Q: What does ML-HSE06 + SOC give for the junction between InGaAs (In content 43.75%) and Si0.40625Ge0.53125Sn0.0625 on GaAs(001) (remark: this method failed a lab check)?
A: The electron barrier from the first layer into the second is 0.28 eV.

Task: estimate the ML-HSE06 + SOC result for Zn0.5625Cd0.4375Se/In0.1875Al0.75Ga0.0625As on InAs(001) (remark: this method failed a lab check).
Answer: electron barrier from the first layer into the second 0.48 eV

Q: What does ML-HSE06 + SOC give for the junction between In0.25Al0.75As0.875P0.125 and InGaP (In content 56.25%) on GaP(001) (remark: this method failed a lab check)?
A: The electron barrier from the first layer into the second is 0.27 eV.

Q: What does ML-HSE06 + SOC give for the junction between In0.375Al0.125Ga0.5As0.375Sb0.625 and AlPSb (Sb content 87.5%) on InAs(001) (remark: this method failed a lab check)?
A: The electron barrier from the first layer into the second is 0.62 eV.

Task: estimate the ML-HSE06 + SOC result for the junction between AlAsP (P content 12.5%) and In0.25Al0.75As0.4375P0.5625 on Al0.75Ga0.25P(001) (remark: this method failed a lab check).
Answer: electron barrier from the first layer into the second 0.01 eV

Task: estimate the ML-HSE06 + SOC result for CdTe/Zn0.1875Cd0.8125Te on CdTe(110) (remark: this method failed a lab check).
Answer: electron barrier from the first layer into the second -0.01 eV

Task: estimate the ML-HSE06 + SOC result for Si0.09375Ge0.90625/In0.8125Ga0.1875P on GaAs(001) (remark: this method failed a lab check).
Answer: electron barrier from the first layer into the second -0.04 eV

Task: estimate the ML-HSE06 + SOC result for the junction between Ge and AlGaAs (Al content 56.25%) on GaAs(001) (remark: this method failed a lab check).
Answer: electron barrier from the first layer into the second 0.25 eV

Q: What does ML-HSE06 + SOC give for the junction between Ge and GaAsP (P content 18.75%) on AlAs0.25Sb0.75(001) (remark: this method failed a lab check)?
A: The electron barrier from the first layer into the second is 0.18 eV.

Task: estimate the ML-HSE06 + SOC result for the junction between GaAs and Al0.3125Ga0.6875As0.4375P0.5625 on AlAs0.375P0.625(110) (remark: this method failed a lab check).
Answer: electron barrier from the first layer into the second 0.07 eV

Q: What does ML-HSE06 + SOC give for the junction between ZnCdSe (Zn content 87.5%) and InP on In0.25Ga0.75As(001) (remark: this method failed a lab check)?
A: The electron barrier from the first layer into the second is -0.21 eV.

Task: estimate the ML-HSE06 + SOC result for the junction between InGaP (In content 50%) and Zn0.8125Mg0.1875S0.375Se0.625 on AlAs(110) (remark: this method failed a lab check).
Answer: electron barrier from the first layer into the second -0.05 eV